Surrogate-model predictions

* P-31c Ti6O(0001) on P4/mmm TiAl(001): ML-r2SCAN+rVV10 work of separation 4.42 J/m²
* P63/mmc Sr(10-10) on R-3m PtCoO2(11-20): ML-r2SCAN+rVV10 work of separation 2.63 J/m²
* Fm-3m LaSe(100) on Im-3m Ta(110): ML-r2SCAN+rVV10 work of separation 2.01 J/m²
* Pt(111)/MoSi2(001) (molybdenum disilicide structure): ML-r2SCAN+rVV10 (remark: this method has passed no lab check, and failed one on pairs that react) work of separation 4.86 J/m²
* TiB2(10-12) [P6/mmm]/Ni3Se2(10-11) [R32] junction: ML-r2SCAN+rVV10 work of separation 2.93 J/m²
* Pm-3m SmRh(110) on Cmc21 Ca3Ti2O7(110): ML-r2SCAN+rVV10 (remark: this method failed a lab check: work of separation) work of separation 1.52 J/m²
* Ta(110) [Im-3m]/SnS2(0001) [P-3m1] junction: ML-r2SCAN+rVV10 (remark: this method failed a lab check: work of separation) work of separation 3.69 J/m²
* Pm-3m SrHg(100) on Pm-3m CsAu(110): ML-r2SCAN+rVV10 (remark: this method failed a lab check: work of separation) work of separation 0.88 J/m²
* BaAg2(011) [Imma]/TaNi3(010) [Pmmn] junction: ML-r2SCAN+rVV10 work of separation 2.49 J/m²
* Rb2P3(001) [Fmmm]/PbS(100) [Fm-3m] junction: ML-r2SCAN+rVV10 work of separation 0.26 J/m²
* TiRu(111) [Pm-3m]/LiTl(111) [Pm-3m] junction: ML-r2SCAN+rVV10 work of separation 2.73 J/m²
* Nb(110) [Im-3m]/Ta2O5(111) [C2/c] junction: ML-r2SCAN+rVV10 (remark: this method failed a lab check: work of separation) work of separation 2.41 J/m²
* BaS(100) [Fm-3m]/Na2S(110) [Fm-3m] junction: ML-r2SCAN+rVV10 work of separation 0.71 J/m²
* Hf(10-11) [P63/mmc]/MoP(10-11) [P-6m2] junction: ML-r2SCAN+rVV10 work of separation 4.46 J/m²
* R-3m Ti5Al2C3(0001) on P63/mmc Os(0001): ML-r2SCAN+rVV10 work of separation 5.64 J/m²
* C2/c SrGa4O7(100) on P63/mmc MoS2(0001): ML-r2SCAN+rVV10 work of separation 0.34 J/m²